Surrogate-model predictions

With ML-r²SCAN+rVV10 with HSE06 band edges, we obtain for vanadium at the copper position in LiCuTe (lithium copper telluride) (space group F-43m) (remark: further charges may be stable) an E(+/0) - E_VBM of 0.91 eV.
Calculations on the NiScCF(10-10) surface (space group P63mc) with ML-r²SCAN yield an ionization energy of 3.97 eV.
Calculations on V2Ni6C (vanadium nickel carbide) (space group C2/m) with ML-r²SCAN yield a Drude plasma frequency of 2.66 eV.
Calculations on ZrTe (10-11) on a Ho2O2Se (0001) substrate with ML-r²SCAN+rVV10 with HSE06 band edges (remark: this method failed a lab check; 4f levels left out) yield a φ_Bn of 0.63 eV.